Estimates for ideal, clean interfaces

Task: estimate the ML-estimated r2SCAN+rVV10 result for Fm-3m LiCl(100) on I-42d AgInTe2(110).
Answer: work of separation 0.2 J/m²

Task: estimate the ML-estimated r2SCAN+rVV10 result for a Pa3̄ PdSb₂(111)/P6₃/mmc NbSe₂(0001) junction.
Answer: work of separation 1.2 J/m²

Q: What does ML-estimated r2SCAN+rVV10 give for Pmmn Cu3Al(021) on Pm-3m ScAl3(100)?
A: The work of separation is 2.7 J/m².

Task: estimate the ML-estimated r2SCAN+rVV10 result for a Pm3̄m YbIn(110)/P6₃/mmc BN(0001) junction (remark: this method failed a lab check: work of separation).
Answer: work of separation 0.5 J/m²

Q: What does ML-estimated r2SCAN+rVV10 give for a P6₃/m Nb₃Se₄(112̄0)/Fm3̄m Cu(100) junction?
A: The work of separation is 1.3 J/m².

Q: What does ML-estimated r2SCAN+rVV10 give for a Fm3̄m NdTe(100)/Fd3̄m LiGa(110) junction?
A: The work of separation is 0.9 J/m².

Q: What does ML-estimated r2SCAN+rVV10 give for a P4/nmm PbClF(001)/Fddd RuAl₂(001) junction?
A: The work of separation is 0.5 J/m².

Task: estimate the ML-estimated r2SCAN+rVV10 result for Fm-3m Ca(110) on Cc Ga2Se3(010) (remark: this method failed a lab check: work of separation).
Answer: work of separation 2.2 J/m²

Q: What does ML-estimated r2SCAN+rVV10 give for a Fm3̄m HfB₁₂(110)/R3̄c Ga₂O₃(011̄2) junction (remark: this method failed a lab check: work of separation)?
A: The work of separation is 3.1 J/m².

Task: estimate the ML-estimated r2SCAN+rVV10 result for a P3̄m1 Ti₂O(0001)/Ibam Ti₆Ge₅(010) junction.
Answer: work of separation 4.3 J/m²

Task: estimate the ML-estimated r2SCAN+rVV10 result for a Cmce Ga(111)/P6̄2m NaO(101̄0) junction (remark: this method failed a lab check: work of separation).
Answer: work of separation 1.2 J/m²

Task: estimate the ML-estimated r2SCAN+rVV10 result for Cmcm BaPd(010) on P63/mmc Dy(10-10).
Answer: work of separation 1.2 J/m²

Q: What does ML-estimated r2SCAN+rVV10 give for a Pm3̄m FeNi₃(111)/P6₄22 TaSi₂(0001) junction?
A: The work of separation is 4.6 J/m².

Q: What does ML-estimated r2SCAN+rVV10 give for a P6₃/mmc Ti₂GaN(0001)/R3̄m KErTe₂(101̄4) junction (remark: this method failed a lab check: work of separation)?
A: The work of separation is 1.6 J/m².

Q: What does ML-estimated r2SCAN+rVV10 give for a Fm3̄m Rb₂Se(110)/F4̄3m GaP(110) junction?
A: The work of separation is 0.6 J/m².

Q: What does ML-estimated r2SCAN+rVV10 give for a Fm3̄m Co₂FeAl(111)/P3̄m1 SrMg₂As₂(0001) junction (remark: this method failed a lab check: work of separation)?
A: The work of separation is 1.5 J/m².

Task: estimate the ML-estimated r2SCAN+rVV10 result for Fm-3m MgO(100) on I41/amd BaCu2O2(001).
Answer: work of separation 0.8 J/m²

Q: What does ML-estimated r2SCAN+rVV10 give for a P4/nmm LaCuOS(001)/Pnma Na₂S₅(001) junction?
A: The work of separation is 1 J/m².

Task: estimate the ML-estimated r2SCAN+rVV10 result for a P4/mmm MnIr(101)/P1̄ HfZrO₄(110) [baddeleyite (110)] junction (remark: this method failed a lab check: work of separation).
Answer: work of separation 1.7 J/m²

Task: estimate the ML-estimated r2SCAN+rVV10 result for a P6̄m2 TaN(101̄0)/I4₁md TaP(103) junction.
Answer: work of separation 1 J/m²

Task: estimate the ML-estimated r2SCAN+rVV10 result for a P6̄2m Pt₂Ge(112̄1)/P6₃/mmc V₂AlC(0001) junction.
Answer: work of separation 4.8 J/m²

Task: estimate the ML-estimated r2SCAN+rVV10 result for a Cmcm HfSi₂(021)/Pnma MoO₃(100) junction (remark: this method failed a lab check: work of separation).
Answer: work of separation 1.9 J/m²

Q: What does ML-estimated r2SCAN+rVV10 give for the B-terminated ScB₂(0001)–Sr(111) interface (remark: this method has passed no lab check, and failed one on pairs that react)?
A: The work of separation is 3.1 J/m².

Task: estimate the ML-estimated r2SCAN+rVV10 result for a P4₂/mmc PtS(110)/P3̄m1 BaMg₂P₂(0001) junction.
Answer: work of separation 1.9 J/m²